Neural-network predictions for materials that may not exist:

NiHfF6 [Fm-3m] | ML-r2SCAN | distance to the next conduction band of its spin: 0.00 eV
cubic Pt10BiAgCoMg3 [Im-3, No. 204] | ML-r2SCAN | reflectance (550 nm): 62.0 %
tetragonal V8Si3O16 [I-4m2, No. 119] | ML-r2SCAN+U and HSE06 | elastic constant (C12): 133 GPa
rhombohedral Mn6Ti3TaGe2 [R-3m, No. 166] | ML-r2SCAN | interband ε2 (1 eV): 39.0